Machine-learned estimates follow: all values approximate what the named method would give, and none is a calculation or measurement. Some random noise has been added.

In the case of Sn(100) on fluorite-type CaF2(111) with F at a dose of 3.5e14 cm^-2 where the two meet (remark: not checked against measurements), the relaxed work of separation (impurity left on the energetically preferred surface) from ML-predicted r2SCAN is 0.30 J/m².
Within ML-predicted HSE06, the defect-pair binding energy (all species neutral, positive for attraction) for the nearest-neighbour pair of substitutional C on the Ge site and Ga substituting for Ge in Ge (Fd-3m) comes to 0.39 eV.
Next is one Fe atom in an interstitial position sitting between the Cu film and the Si(001) surface (remark: an idealized interface), where ML-predicted r2SCAN puts the segregation energy per atom (most stable interface position minus a position inside the semiconductor) at about -2.0 eV.
For a system consisting of an interstitial W atom at the interface between Y3Si5 (AlB2 type with ordered vacancies) and Ge(110) (remark: an idealized interface), the ML-predicted r2SCAN segregation energy per atom (most stable interface position minus a position inside the semiconductor) is -2.9 eV.
Property: segregation energy (negative when the best interface site is more stable than a site inside the semiconductor); system: vanadium at an interstitial site at the junction of V5Si3 and Ge(001) (remark: an idealized interface); ML-predicted r2SCAN value: -3.46 eV.
Note that the ML-predicted HSE06 pair binding energy (neutral charge states, negative if unbound) for substitutional Ag on the Si site immediately neighbouring a single In atom replacing Ge in SiGe (F-43m) is 0.89 eV.
As for an extra Co atom between lattice sites at the interface between Sr and Si(111) (remark: an idealized interface), the bulk-to-interface segregation energy with ML-predicted r2SCAN comes out at -2.5 eV.
The work of separation (relaxed separated slabs minus the joined interface, per unit area, with the impurity on its preferred side) that ML-predicted r2SCAN assigns to the W(110)-on-TaN-ended TaN(10-11) (tungsten carbide structure) interface carrying Zr at an areal density of 13.3 nm^-2 (remark: not checked against measurements) is 3.4 J/m².
At the ML-predicted HSE06 level, the pair binding energy (neutral charge states, negative if unbound) for the 1NN complex of S at an interstitial site with an interstitial B atom in SrTiO3 is 3.7 eV.
Within the ML-predicted r2SCAN approximation, the work of separation after relaxation for B-ended CuAl2-type W2B(001) covered first with 6.5e14 atoms/cm² of F and then with W(110) (remark: not checked against measurements) takes the value about 0.4 J/m².
Note on interstitial F in the first coordination shell of Cd occupying one Si site in orthorhombic Si2N2O: pair binding energy (energy of the isolated neutral defects minus that of the neutral pair) with ML-predicted HSE06 is 1.0 eV.
For the neutral-pair binding energy (positive when the pair is more stable than its separate neutral parts) of substitutional Au on the Mg site and Nb occupying one Mg site in adjacent positions in the rock-salt MgO lattice, ML-predicted HSE06 yields about 5.25 eV.
For a system consisting of the nearest-neighbour configuration of a single S interstitial and the C_i defect in SiGe, ordered as zinc blende (the real alloy is random), the ML-predicted HSE06 binding energy (cost of moving the two defects far apart, all species neutral) is 1.9 eV.
